YPtGa6 (P4/mmm) was studied in ML-r2SCAN, where its density of states at the Fermi level equals 0.245 per eV per atom.
Within ML-r2SCAN, YbScTi2Si27Ni3 (Fm-3m) is found to have a density of states at the Fermi level of 0.276 per eV per atom.
Within ML-r2SCAN, TaZn3In3Ge15Au3 (Cm) is found to have a density of states at the Fermi level of 0.213 per eV per atom.
Within ML-r2SCAN, SrScAu2 (Fm-3m) is found to have a density of states at the Fermi level of 0.75 per eV per atom.
Within ML-r2SCAN, Ti3Zn (P6_3/mmc) is found to have a density of states at the Fermi level of 0.702 per eV per atom.
SrCu4Pt4 (P4_2/nmc) was studied in ML-r2SCAN, where its density of states at the Fermi level equals 0.436 per eV per atom.
Within ML-r2SCAN, YCo2BiAs3 (P321) is found to have a density of states at the Fermi level of 0.396 per eV per atom.
Sc3Zr2S4 (C2/m) was studied in ML-r2SCAN, where its density of states at the Fermi level equals 0.523 per eV per atom.
Ca2ZnAl7 (P-4m2) was studied in ML-r2SCAN, where its density of states at the Fermi level equals 0.214 per eV per atom.
Cu2AlO4 (Imma) was studied in ML-r2SCAN+U, where its density of states at the Fermi level equals 0.171 per eV per atom.
Within ML-r2SCAN, Zr5Sc7Co18Pd3Au3 (P-3m1) is found to have a density of states at the Fermi level of 0.422 per eV per atom.
Within ML-r2SCAN, Zr2VRe3 (R-3m) is found to have a density of states at the Fermi level of 0.663 per eV per atom.
Within ML-r2SCAN, Ti4AgGeN2 (P-6m2) is found to have a density of states at the Fermi level of 0.526 per eV per atom.
Within ML-r2SCAN, Hf4Al3Fe4Sn7C (P1) is found to have a density of states at the Fermi level of 0.332 per eV per atom.
Within ML-r2SCAN+rVV10, Cu4Sn3As (P3m1) is found to have a density of states at the Fermi level of 0.324 per eV per atom.
Within ML-r2SCAN, Hf7V2W2C9 (R-3) is found to have a density of states at the Fermi level of 0.293 per eV per atom.